Approximate values from a learned model for materials that may not exist.

ML-r2SCAN predicts that La2PtB [#1] has a G-modulus of 16.5 GPa.

ML-r2SCAN predicts that crystalline NbAlC2 deposited on amorphous HfO2 (remark: a learned potential made the glass; this method failed a lab check) has an effective workfunction Φ_eff of 3.66 eV.

ML-r2SCAN+rVV10 with HSE06 band edges predicts that CdCN2(11-20)/SrMg2Bi2(0001) has a VBM of the film relative to the substrate of -2.33 eV.

ML-r2SCAN+rVV10 predicts that C12H17N4O6P [#31] has a formation energy of -0.44 eV atom⁻¹.

ML-DD-RSH-CAM predicts that a substitutional Pd impurity at the Zn site (Pd_Zn) in Zn2OS [#122] (remark: further charges may be stable) has an acceptor ionization energy (-1/0) of 2.70 eV.

ML-r2SCAN predicts that Nb3Ru11Cu4 [#65] has a G-modulus of 118 GPa.

ML-r2SCAN+rVV10 with HSE06 band edges predicts that La2BiO2(101) on AlInN2(010) [wurtzite (10-10)] (remark: this method failed a lab check) has a Schottky barrier to the conduction band of 0.58 eV.

ML-r2SCAN, quasi-harmonic to first order predicts that Cr3Fe3H2Ir [#148] has a r²SCAN orientation-averaged coefficient of linear thermal expansion at 300 K of 11.1 10⁻⁶/K.

ML-r2SCAN predicts that MnYRh2 [#119] has a Drude plasma energy ħΩ_p of 3.08 eV.

ML-HSE06 gives RbY2Cu3S5 [#63] an estimated E_gap of 2.43 eV.

ML-r2SCAN+rVV10 gives 1L WS2 in contact with Ag(111) an unrelaxed separation energy per unit area of 0.63 J/m^2.

ML-HSE06 predicts that ScHfTaO6 [#7] has a clamped-ion dielectric permittivity ε(∞) of 4.38.

ML-r2SCAN gives Pa4Ir5Ge5 [I-4] a formation energy of -0.83 eV atom⁻¹.

ML-r2SCAN+rVV10 predicts that ordered SrSn0.75Si0.25B2O6 [#2] has a formation energy of -2.76 eV atom⁻¹.

ML-r2SCAN with HSE06 band edges gives a substitutional N impurity at the O site (N_O) in BaZnTe2O7 [#40] (in the growth that favours it most) (remark: further charges may be stable) a ΔHf (EF = E_VBM + Eg/2) of 3.80 eV.

ML-r2SCAN+rVV10 with HSE06 band edges predicts that a S vacancy (V_S) in Na4GeS4 [#114] (in the growth that favours it most) (remark: further charges may be stable) has a ΔHf (EF = E_VBM + Eg/2) of 1.10 eV.

ML-r2SCAN+rVV10 gives P-3m1 CaI2(0001) on I41/amd Mg2NF(001) (remark: this method failed a lab check) a work of separation per unit area of 0.23 J/m^2.

ML-r2SCAN+rVV10 predicts that Zn(0001) on HfO2(100) (polar orthorhombic hafnia structure) (remark: this method failed a lab check) has an interface separation energy of 0.53 J/m^2.

ML-r2SCAN+rVV10 with HSE06 band edges predicts that a Fe(110) coating on AlN(11−20) has a Schottky barrier to the conduction band of 2.76 eV.

ML-r2SCAN gives the Ag2CdSiS4(011) surface [#7] a γ_surf of 0.29 J/m^2.

ML-r2SCAN+U gives KSrBiTeO6 [#7] a clamped-ion dielectric permittivity ε(∞) of 4.53.

ML-r2SCAN gives the (100) surface of Sc6SiTe3S20 [Cmmm] an ionization energy of 5.84 eV.

an ML model of a learned potential gives amorphous As25Si11Te64 a ρ of 5.08 g/cm3.

ML-r2SCAN predicts that a solid solution of zinc in molybdenum at a temperature of 450 K has a ΔG_seg (bulk → GB) of -0.56 eV.